Estimates from a network trained on simulations for possibly hypothetical materials (not simulated directly):

Calculations on amorphous S73Sb24Mo3 with ML-r2SCAN+rVV10 (remark: a learned potential made the glass) yield a ΔE_f of -0.09 eV per atom. With ML-r2SCAN+rVV10, we obtain for amorphous Nb2O5–WO3–SiO2 (53.8 mol% Nb2O5, 26.2 mol% WO3, 20 mol% SiO2) (remark: a learned potential made the glass) a ΔE_f of -2.69 eV per atom. Calculations on amorphous B2O3–K2O–P2O5–SrO (40.7 mol% B2O3, 25.9 mol% K2O, 18.5 mol% P2O5, 14.8 mol% SrO) with ML-r2SCAN+rVV10 (remark: a learned potential made the glass) yield a ΔE_f of -2.58 eV per atom. Calculations on amorphous La2O3–SiO2–Y2O3 (58.1 mol% La2O3, 29.1 mol% SiO2, 12.8 mol% Y2O3) with ML-r2SCAN+rVV10 (remark: a learned potential made the glass) yield a ΔE_f of -3.64 eV per atom. Calculations on amorphous Sb37Ti36La27 with ML-r2SCAN+rVV10 (remark: a learned potential made the glass) yield a ΔE_f of -0.65 eV per atom. With ML-r2SCAN+rVV10, we obtain for amorphous Ta2O5-SiO2 (molar ratio 68.1:31.9) (remark: a learned potential made the glass) a ΔE_f of -3.01 eV per atom. With ML-r2SCAN+rVV10, we obtain for amorphous Ge17Ga46C22B15 at 2.743 g/cm³ (remark: a learned potential made the glass) a ΔE_f of 0.27 eV per atom. With ML-r2SCAN+rVV10, we obtain for amorphous Te56Se23Ge21 (remark: a learned potential made the glass) a ΔE_f of -0.01 eV per atom.